Estimates for ideal, clean interfaces

ML-r²SCAN+rVV10 gives a PbTe(100) [Fm-3m]/CdF2(111) [Fm-3m] stack a work of separation of 0.45 J/m².

ML-r²SCAN+rVV10 gives an YCu5(10-10) [P6/mmm]/Pd3Te2(010) [Cmcm] stack a work of separation of 2.83 J/m².

ML-r²SCAN+rVV10 predicts that Pnnm CrB4(001) on R-3 La4Ti3O12(0001) (remark: this method failed a lab check: work of separation) has a work of separation of 1.4 J/m².

ML-r²SCAN+rVV10 gives a K2SO4(100) [Pnma]/InF3(01-12) [R-3c] stack a work of separation of 0.55 J/m².

ML-r²SCAN+rVV10 gives a SrGa4(101) [I4/mmm]/NiSi(111) [Pnma] stack a work of separation of 2.39 J/m².

ML-r²SCAN+rVV10 gives a Ni3Sn4(100) [C2/m]/BaMoO3(100) [Pm-3m] stack a work of separation of 1.92 J/m².

ML-r²SCAN+rVV10 gives a Ta3B2(111) [P4/mbm]/NiGe(001) [Pnma] stack a work of separation of 3.76 J/m².

ML-r²SCAN+rVV10 gives a Si3Ge(110) [P-4m2] [diamond structure (100)]/SrWO4(001) [I41/a] stack a work of separation of 1.36 J/m².

ML-r²SCAN+rVV10 predicts that an AuZn(100) [Pm-3m]/TbHg(111) [Pm-3m] stack has a work of separation of 2.64 J/m².

ML-r²SCAN+rVV10 predicts that a LaCuO3(01-12) [R-3c]/Be(0001) [P63/mmc] stack has a work of separation of 6.82 J/m².

ML-r²SCAN+rVV10 gives a CuAl(001) [C2/m]/Ni3Se2(01-12) [R32] stack a work of separation of 1.79 J/m².

ML-r²SCAN+rVV10 gives Ca(001) in contact with HfSiO4(101) (remark: this method failed a lab check: a work of adhesion's change between two substrates) a work of separation of 1.62 J/m².